Output of a DFT surrogate for possibly hypothetical materials:

Formula	Space group	Case	Theory	Remark	Result
Gd2LuYGe2O10	P-1	-	ML-DFT-HSE06	-	estimated band-gap energy 5.47 eV
thoreaulite (SnTa₂O₆)	-	N_O	ML-r2SCAN with HSE06 band edges	further charges may be stable	(0/−) defect level above the top of the valence band 0.50 eV
orthorhombic intermetallic SrPdPt	Fmm2, orthorhombic	-	ML-DFT-r2SCAN	-	E_form -0.75 eV per atom
BaY5ScGeO12	P21/c	-	ML-DFT-HSE06	-	electronic dielectric constant 3.77
tetragonal C₃H₂O₄	P4₁2₁2, tetragonal	neutral V_C, C-rich	ML-DFT-r2SCAN	-	E_f 1.48 eV
monoclinic Ta₂O₅(111)/tetragonal Ca₄Sb₂O(001) heterointerface	-	-	ML-r2SCAN+rVV10 with HSE06 band edges	-	band offset VBM(Ta₂O₅) − VBM(Ca₄Sb₂O) -4.18 eV
amorphous titanium aluminum zirconium oxide (Ti₀.₅₃Al₀.₂₈Zr₀.₁₉O₁.₈₆)	-	-	ML-r2SCAN+rVV10	a learned potential made the glass	Young's modulus 136 GPa
rhombohedral LuSF	R3̄m, rhombohedral	-	ML-DFT-HSE06	-	estimated band-gap energy 3.56 eV
tetragonal RaTi₂MnCr₂Bi₂O₁₄	I4̄, tetragonal	-	ML-r2SCAN+U and PBEsol+U	-	electronic dielectric constant 7.81
amorphous indium titanium oxide (In₀.₈₄Ti₀.₁₆O₁.₅₈)	-	-	ML-r2SCAN with HSE06's shift	a learned potential made the glass; this method failed a lab check	estimated Tauc optical gap 2.66 eV
Ti3Hf on amorphous HfO2	-	-	ML-DFT-r2SCAN	a learned potential made the glass	unrelaxed work of separation 4.13 J/m^2
monoclinic Y₅SnTe₅ (yttrium tin telluride)	C2/m, monoclinic	(010) slab	ML-DFT-r2SCAN	-	vacuum work function 3.63 eV
Fm-3m TiN(100) on R-3c Cr2O3(01-12)	-	-	ML-r2SCAN+rVV10 with HSE06 band edges	this method failed a lab check	Schottky barrier height for electrons 1.47 eV
tetragonal BaPd₄As₂ (barium palladium arsenide)	P4₂/mnm, tetragonal	(201) slab	ML-DFT-r2SCAN	-	E_surf 0.86 J/m^2
rhombohedral intermetallic SrNi₃	R3̄m, rhombohedral	-	ML-DFT-r2SCAN	-	rigidity modulus 40.5 GPa
hexagonal AlN(101̄0)/tetragonal CuInSe₂(103) heterointerface	-	-	ML-r2SCAN+rVV10 with HSE06 band edges	-	band offset VBM(AlN) − VBM(CuInSe₂) -1.91 eV